| Formula | Functional | Remark | Schottky barrier to the conduction band [eV] |
|---|---|---|---|
| ZrZn2/AlGaN2(000-1) | ML-r2SCAN with HSE06 band edges | this method failed a lab check | 1.84 |
| TiGa3/N-terminated diamond(100) | ML-r2SCAN with HSE06 band edges | this method failed a lab check | 3.20 |
| Mg2Cu/AlSb(001) | ML-r2SCAN with HSE06 band edges | this method failed a lab check | 0.77 |
| Ru2P on Ga2AsP(110) | ML-r2SCAN with HSE06 band edges | this method failed a lab check | 0.95 |
| ZrPt3/InAlAs2(001) | ML-r2SCAN with HSE06 band edges | this method failed a lab check | 0.62 |
| Pt2Si/ZnO(10-10) | ML-r2SCAN with HSE06 band edges | this method failed a lab check | -0.06 |
| Sc3CoC4/Si(111) | ML-r2SCAN with HSE06 band edges | this method failed a lab check | 0.37 |
| HfN on 3C-SiC(110) | ML-r2SCAN with HSE06 band edges | this method failed a lab check | 0.54 |
| TiNi/O-terminated diamond(100) | ML-r2SCAN with HSE06 band edges | this method failed a lab check | 2.90 |
| Ni5Ga3/β-Ga2O3(001) | ML-r2SCAN with HSE06 band edges | this method failed a lab check | 0.98 |
| Er2P/Si(100) | ML-r2SCAN with HSE06 band edges | this method failed a lab check; 4f levels left out | 0.13 |
| Nb5Te4/α-Ga2O3(0001) | ML-r2SCAN with HSE06 band edges | this method failed a lab check | 0.99 |
| CuGa2/c-BN(110) | ML-r2SCAN with HSE06 band edges | this method failed a lab check | 2.40 |
| NiB/β-Ga2O3(100) | ML-r2SCAN with HSE06 band edges | this method failed a lab check | 0.36 |
| Sr on GaN(000-1) | ML-r2SCAN with HSE06 band edges | this method failed a lab check | 1.60 |
| V3Pt/diamond(111) | ML-r2SCAN with HSE06 band edges | this method failed a lab check | 3.82 |